Estimates, from a fitted model

# ML-estimated band gap [eV]; ML-estimated melting point [K]; ML-estimated static dielectric constant; ML-estimated Debye temperature θ_D [kelvins]; ML-estimated polycrystalline bulk modulus [GPa]
LaZnPS | 1.29 1744 21.2 330 72
Sr6.0053Ba2.0017Ge2.043Bi7.949Se24 | 0.77 1202 51 190 38.1
Cs3Te4Sb | 1.34 836 8.4 99 11.2
Ge0.969Al0.0104Ga0.0156Mo0.005O2 | 4.72 1416 9.2 470 92
CsAlTe2 | 2.76 1067 7.6 110 13.0
rhombohedral Ca3Fe2O5.25S0.75 (space group R-3c, No. 167) | 1.67 1658 13.5 440 108
NdAsSe3 | 1.16 1133 23.9 220 53
GeZr2N4 | 2.31 2089 23.6 520 191
Mg(LaS2)2 | 2.87 1736 18.7 290 67
WS1.67Se0.33 | 1.99 1622 11.4 250 58
SrV2CoO7 | 1.81 1365 10.7 380 66
BaCe2PtS5 | 1.31 1825 19.4 250 67
Pb0.88Sn0.12S | 0.56 1170 203 200 49.2
InP0.7Sb0.3 | 0.82 1065 14.2 260 62
Nd0.5Ce0.5N | 0.98 2339 40.9 380 139
Ba2Sb0.31As1.69S5 | 2.05 1130 14.2 220 29.0
KYSiSe4 | 2.72 1217 10.6 200 24.6
GdTb(SbO4)2 | 3.96 1983 13.5 400 148
AsOCl | 4.19 422 9.9 190 13.8
NaBe0.9Cd0.1Sb (space group P63/mmc) | 1.16 1092 14.1 270 33.9
Ca2FeBi2S4F5 | 1.40 1093 20.8 270 52
K0.08Li0.92ScO2 | 6.12 2212 16.7 680 118
Hf0.11Ti0.89O2 | 3.15 1956 50 640 190
TlSb3O5 | 2.78 888 15.6 200 27.5
Cs2Ir0.98Ti0.02F6 | 1.96 829 5.8 160 19.6
BaAg2SnTe4 | 0.88 1045 14.8 140 27.7
LiCeSe3 | 1.38 1218 16.6 220 44.6
Rb0.5Na0.5SmTe2 | 1.98 1483 13.0 170 28.6
orthorhombic YScFe2O6 (space group Pnma, No. 62) | 1.92 1952 25.6 560 182
CeTlSe2 | 1.56 1534 19.0 170 39.1
BaGa2GeTe4.8S1.2 | 1.21 1039 13.5 180 27.6
AlGaAs1.8P0.2 | 2.05 1491 11.5 370 76